ML-DFT-r2SCAN gives the Ba-Zn-Co compound Ba2Zn5Co3 [P4mm, #99] an estimated band-gap energy of 0.0 eV.
ML-r2SCAN+rVV10 gives Sb4As2Te3 [Cm, #8] an estimated band-gap energy of 0.0 eV.
ML-r2SCAN+rVV10 gives Sn4Ag3KGe3Si3As12 [P1, #1] an estimated band-gap energy of 0.3 eV.
ML-DFT-r2SCAN gives the Ag-Au-Al compound Ag2Au5Al [Pbam, #55] an estimated band-gap energy of 0.0 eV.